Crystal & Space group & Functional & Bulk elastic modulus [GPa] \\
\hline
Ba4Mo14C21 & P-6 & ML-r2SCAN & 165 \\